Neural-network predictions for real and hypothetical materials (not calculations).

When triclinic magnesium copper mercury fluoride (MgCuHg2F8) (P-1, no. 2) is calculated with ML-DFT-r2SCAN, the predicted least direct gap is 1.63 eV.
We ran ML-DFT-HSE06 on monoclinic Rb3Si3As3S4O8 (Pm, no. 6) and found that its predicted least direct gap is 4.25 eV.
When KNpO2(CO3) (Pmn21) is calculated with ML-r2SCAN+U, the predicted least direct gap is 2.26 eV.
When rhombohedral rubidium tantalum oxide (RbTaO3) (R3m, no. 160) is calculated with ML-DFT-HSE06, the predicted least direct gap is 4.67 eV.
We ran ML-DFT-HSE06 on monoclinic SiTe2Se6 (C2/c, no. 15) and found that its predicted least direct gap is 1.61 eV.
When monoclinic Ba2Y4SiSnTe12 (C2, no. 5) is calculated with ML-DFT-r2SCAN, the predicted least direct gap is 0.84 eV.
We ran ML-DFT-r2SCAN on monoclinic RuAg6Cr3ZrO16 (C2/c, no. 15) and found that its predicted least direct gap is 0.68 eV.
We ran ML-DFT-HSE06 on TlSr2InO5 (Ima2) and found that its predicted least direct gap is 1.85 eV.
We ran ML-r2SCAN+rVV10 on Mg2NiSe3 (Cc) and found that its predicted least direct gap is 1.12 eV.
When monoclinic ZnSiO3 (C2/c, no. 15) is calculated with ML-DFT-r2SCAN, the predicted least direct gap is 4.30 eV.
When monoclinic LaI2Cl (P21/m, no. 11) is calculated with ML-DFT-HSE06, the predicted least direct gap is 3.56 eV.
We ran ML-r2SCAN+U on tetragonal uranium manganese gallium fluoride (U4Mn4Ga3F21) (I4/mmm, no. 139) and found that its predicted least direct gap is 1.52 eV.
We ran ML-r2SCANh on Mg2BeSe3 (Cc) and found that its predicted least direct gap is 4.05 eV.
When rhombohedral calcium thorium nitride (CaThN2) (R-3m, no. 166) is calculated with ML-r2SCAN+rVV10, the predicted least direct gap is 1.63 eV.
When Zn11Fe2O14 (R3m) is calculated with ML-r2SCAN+U, the predicted least direct gap is 1.59 eV.
When monoclinic bismuth magnesium fluoride (BiMgF5) (P21/c, no. 14) is calculated with ML-DFT-r2SCAN, the predicted least direct gap is 5.68 eV.